Calculated results with some random noise added

1. polar orthorhombic HfO2, substitutional Sc on the Hf sublattice beside Sc at a Hf site: approximate HSE06 pair binding energy for a Fermi level at the conduction band's bottom -0.59 eV
2. Hf0.5Zr0.5O2 in hafnia's polar orthorhombic form, with Hf and Zr in alternate (001) planes, C_O-Ti_Hf pair: approximate HSE06 stabilization energy of the pair in C_O(-2) + Ti_Hf(0) → C_O–Ti_Hf(-2) 0.59 eV
3. wurtzite AlN (P63mc), Ge on Al's site next to Ti on Al's site: approximate HSE06 -1/-2 ionization level above the VBM 5.61 eV
4. zinc-blende GaSb, Te-on-Sb substitution paired with Te occupying one Sb site at nearest-neighbour distance: approximate HSE06 association energy for Te_Sb(+1) + Te_Sb(+1) → Te_Sb–Te_Sb(+2) -0.43 eV
5. sapphire (Al2O3), Zr substituting for Al beside Cl substituting for O: approximate HSE06 (remark: Cl_O–Zr_Al(-2) has rearranged away from the named sites; the host may rearrange around Cl_O–Zr_Al(-2); the host may rearrange around Cl_O(-1)) complex binding energy for total charge -2 1.37 eV
6. rutile SnO2, Nb_Sn-Sb_Sn pair: approximate HSE06 binding energy, neutral complex from neutral partners 0.05 eV
7. 4H-SiC, complex of Be in place of one Si atom and a F atom at an interstitial site: approximate HSE06 (remark: Be_Si–F_i can rearrange into a lower defect) neutral-state association energy 3.84 eV
8. BN (F-43m), Si_B-V_N complex: approximate HSE06 (remark: v_N can rearrange into a lower defect) binding energy (positive if they attract) (between neutral defects) 5.36 eV